Estimates for ideal, clean interfaces

## rhombohedral perovskite LaCuO3 (11-20)/cubic LaRh2 (110) stack
ML-r2SCAN+rVV10 results
work of separation: 4.1 J m-2

## Pm-3n V3Si(110) on Cmcm ScGe(010)
ML-r2SCAN+rVV10 results
work of separation: 3.1 J m-2

## CaF2-type NiSi2 (110)/tetragonal LuPO4 (100) stack
ML-r2SCAN+rVV10 results
remark: this method failed a lab check: work of separation
work of separation: 0.4 J m-2

## monoclinic MoO2 (010)/full-Heusler Co2FeAl (110) stack
ML-r2SCAN+rVV10 results
work of separation: 2 J m-2

## cubic KBr (100)/cubic Mg3NF3 (100) stack
ML-r2SCAN+rVV10 results
work of separation: 0.3 J m-2

## pyrite-type PdAs2 (100)/rhombohedral Y2C (0001) stack
ML-r2SCAN+rVV10 results
work of separation: 3 J m-2

## hexagonal TaB2 (10-11)/tetragonal NbRu (111) stack
ML-r2SCAN+rVV10 results
work of separation: 4.1 J m-2

## cubic Ge (100)/chalcopyrite MgGeAs2 (001) stack
ML-r2SCAN+rVV10 results
work of separation: 1.4 J m-2

## tetragonal Y2BiO2 (103)/monoclinic Sc2Si2O7 (110) stack
ML-r2SCAN+rVV10 results
remark: this method failed a lab check: work of separation
work of separation: 1.1 J m-2

## cubic CuCl (110)/monoclinic PbTi3O7 (100) stack
ML-r2SCAN+rVV10 results
work of separation: 0.6 J m-2

## cubic Ba3SnO (111)/rhombohedral Sb2Te3 (0001) stack
ML-r2SCAN+rVV10 results
remark: this method failed a lab check: work of separation
work of separation: 1.2 J m-2

## cubic AuZn (100)/hexagonal BeO (10-10) stack
ML-r2SCAN+rVV10 results
remark: this method failed a lab check: work of separation
work of separation: 0.8 J m-2

## P6/mmm YCu5(11-21) on Fm-3m NaI(100)
ML-r2SCAN+rVV10 results
remark: this method failed a lab check: work of separation
work of separation: 0.6 J m-2

## cubic ScPd3 (111)/cubic Laves phase NdPt2 (111) stack
ML-r2SCAN+rVV10 results
work of separation: 3.3 J m-2

## Fe2P-type Pd2Si (0001)/tetragonal TiAl (101) stack
ML-r2SCAN+rVV10 results
work of separation: 3.4 J m-2

## Pm-3m CuAu3(110) on F-43m GaAs(110)
ML-r2SCAN+rVV10 results
remark: this method failed a lab check: work of separation
work of separation: 1.7 J m-2

## rhombohedral Pd20Te7 (11-20)/cubic Ir (100) stack
ML-r2SCAN+rVV10 results
work of separation: 3.7 J m-2

## F-43m GaN(110) on F-43m GaSb(110)
ML-r2SCAN+rVV10 results
work of separation: 1.2 J m-2

## cubic ZrN (100)/CuAu-I-type MnPt (101) stack
ML-r2SCAN+rVV10 results
work of separation: 2.2 J m-2

## α-Li3N (11-20)/wurtzite-stannite Cu2MgSiS4 (010) stack
ML-r2SCAN+rVV10 results
work of separation: 1.6 J m-2

## I4/mmm In(110) on P42/mnm ZnF2(101)
ML-r2SCAN+rVV10 results
remark: this method failed a lab check: work of separation
work of separation: 0.5 J m-2

## tetragonal Pt3Ge (211)/face-centered cubic Pd (100) stack
ML-r2SCAN+rVV10 results
work of separation: 3.6 J m-2

## monoclinic Sr2Ru3O10 (10-1)/cubic perovskite KMgH3 (110) stack
ML-r2SCAN+rVV10 results
remark: this method failed a lab check: work of separation
work of separation: 2.1 J m-2

## orthorhombic YGe3 (010)/tetragonal SrMoO4 (101) stack
ML-r2SCAN+rVV10 results
remark: this method failed a lab check: work of separation
work of separation: 1 J m-2

## body-centered cubic Mo (100)/cubic KZnF3 (110) stack
ML-r2SCAN+rVV10 results
remark: this method failed a lab check: work of separation
work of separation: 1.6 J m-2

## bcc Cs (100)/tetragonal Rb2CaH4 (001) stack
ML-r2SCAN+rVV10 results
remark: this method failed a lab check: work of separation
work of separation: 0.2 J m-2

## cubic SrHg (100)/cubic antiperovskite K3OI (100) stack
ML-r2SCAN+rVV10 results
remark: this method failed a lab check: work of separation
work of separation: 0.7 J m-2

## cubic TiN (100)/orthorhombic CaTi2O4 (010) stack
ML-r2SCAN+rVV10 results
work of separation: 1.8 J m-2

## monoclinic TaSb2 (10-1)/rhombohedral Fe2O3 (01-12) stack
ML-r2SCAN+rVV10 results
remark: this method failed a lab check: work of separation
work of separation: 0.7 J m-2

## hexagonal Zr (0001)/cubic NbC (100) stack
ML-r2SCAN+rVV10 results
work of separation: 3.5 J m-2

## full-Heusler Co2MnAl (100)/tetragonal Th2N2Te (101) stack
ML-r2SCAN+rVV10 results
remark: this method failed a lab check: work of separation
work of separation: 1.7 J m-2

## CaCu5-type YCo5 (10-10)/body-centered cubic Na (110) stack
ML-r2SCAN+rVV10 results
work of separation: 1.7 J m-2